Predictions of a model fitted to DFT for possibly hypothetical materials.

[ML-r²SCAN] Mg2Sc3CrS8 [R-3m]: mean electron mass = 1.0 electron masses
[ML-HSE06] Sr2Ti6O11N2(310) slab [C2/m], from the bulk band edges: ionization potential = 6.6 eV
[ML-r²SCAN+rVV10 with HSE06 band edges] Zn2PN3(100) [Cmc21]/Si3Ge(112) [P-4m2] [diamond structure (110)] stack: valence offset (film less substrate) = -2.1 eV
[ML-HSE06 on a learned potential's paths] LaMgTl2SiP6 [P42nm], Mg vacancy diffusion, ion charge: 3, path: the easiest: migration barrier = 1.2 eV
[ML-HSE06] Li7TaO6 [R3], W on Ta's site (remark: further charges may be stable): transition level above valence band (+1/0) = 3.8 eV
[ML-r²SCAN] Ca9La5Ni6Sn14 [I4/mmm], (110) surface: surface energy = 0.9 J/m²
[ML-r²SCAN+rVV10] Ca7LaPd4(102) slab [I-42m]: surface energy = 0.7 J/m²
[ML-r²SCAN with HSE06 band edges] SrMoO4 [P21/c], N on the O site (remark: further charges may be stable): transition level above valence band (0/-1) = 2.6 eV
[ML-r²SCAN+U] Co2Pt3O8(211) slab [P4332], from the bulk band edges: ionization potential = 6.5 eV
[ML-DD-RSH-CAM] Th(CN2)2 [R-3], Tb on the Th site (remark: further charges may be stable; 4f levels left out): transition level above valence band (+1/0) = 1.0 eV
[ML-r²SCAN+rVV10 with HSE06 band edges] Sb2Te3(0001) [R-3m]/LiCoO2(0001) [R-3m] stack, lattice match 2: valence offset (film less substrate) = 1.1 eV
[ML-r²SCAN] Pt [P63/mmc], dilute limit of As doping: heat of solution from its element = 0.0 eV
[ML-r²SCAN+rVV10] single-layer GeSe contacted by In(101): unrelaxed work of separation = 0.5 J/m²
[ML-DD-RSH-CAM] Cu2ScGaO4 [P-3m1], S on the O site (remark: further charges may be stable): transition level above valence band (0/-1) = 3.5 eV
[an ML model of a dielectric-dependent hybrid with spin–orbit coupling] LaScO3/AgNbO3 heterostructure (substrate: LaScO3(001)) (remark: this method failed a lab check): hole barrier from the first layer into the second = -0.9 eV
[ML-r²SCAN] a-SiScYOxNy (Si:Sc:Y = 56:33:11, O:N = 94:6) (remark: a learned potential made the glass): formation energy = -3.1 eV/atom
[ML-r²SCAN with HSE06 band edges] LaZn on 6H-SiC(0001) (remark: this method failed a lab check): electron barrier = 1.0 eV
[ML-r²SCAN] amorphous SiO2/HfO2 with a mixed-oxide dipole layer (50% Ce, 50% Te) (remark: a learned potential made the glass; this method failed a lab check; the HfO2 is largely crystalline): threshold shift = -0.63 V
[ML-r²SCAN+rVV10 with HSE06 band edges] Y3Ge5(001) [Fdd2] on an Al4C3(0001) [R-3m] substrate (remark: this method failed a lab check): electron barrier = 1.0 eV
[ML-r²SCAN] As3P [Pbca] (remark: without LO-TO splitting): top optical phonon = 382 cm⁻¹
[ML-r²SCAN] CaYMgSn [F-43m]: plasma frequency = 3.6 eV
[ML-r²SCAN] CaAlRuO4(010) slab [P-1]: ionization potential = 3.3 eV
[ML-r²SCAN with HSE06's shift] a-Sb0.6Te0.13Se0.07S0.2 (remark: a learned potential made the glass; this method failed a lab check): estimated Tauc gap = 0.5 eV
[ML-r²SCAN] Rh4SiIn3 [Fddd]: estimated band gap = 0.0 eV
[ML-r²SCAN] Na2ZnGeS4 [I-4]: estimated band gap = 3.1 eV
[ML-r²SCAN] CaIn3Cu6Ni [I4mm], (001) surface: work function = 3.3 eV
[ML-r²SCAN+rVV10 with HSE06 band edges] Pt(001)/CaZrO3(001): electron barrier = 2.6 eV
[ML-r²SCAN+rVV10 with HSE06 band edges] RbBr(110) [Fm-3m]/PbS(100) [Fm-3m] stack, lattice match 2: valence offset (film less substrate) = -2.6 eV
[an ML model of a learned potential] a-AlSiOxNy (Al:Si = 62:38, O:N = 73:27): density = 2.8 g/cm³
[ML-r²SCAN] Zr5Ta5Al6In4 [Immm]: resistivity at 300 K = 80 μΩ cm
[ML-r²SCAN+rVV10] YGe3(001) [Cmcm] covered by Li(110) [Im-3m] (remark: this method failed a lab check): work of separation = 1.7 J/m²
[ML-r²SCAN+rVV10 with HSE06 band edges] La3CuSnS7 [P63], Sn on La's site, in the growth that favours it most (remark: further charges may be stable): formation energy with Fermi level in mid gap = 0.6 eV